A lithium atom occupying a cadmium lattice site (Li_Cd) in orthorhombic CdInSbTe [Pmn2₁] was studied in ML-r2SCAN+rVV10 with HSE06 band edges (remark: further charges may be stable), where its trap level E_t − E_v (0/-1) equals 0.02 eV.
Se-Te-As glass (45 at.% Te and 2 at.% As, balance Se) was studied in ML-r2SCAN+rVV10 (remark: a learned potential made the glass), where its Young's modulus equals 16.1 GPa.
Within ML-r²SCAN, the (102̄) face of monoclinic Tl₂MgZr₄O₁₀ [P2₁/c] is found to have an ionisation energy of 5.75 eV.
Within ML-r2SCAN on a learned potential's paths, Cuᵢ diffusion in cubic Cu₂HfCa [Fm3̄m] (path: the easiest) is found to have an activation energy for migration of 0.16 eV.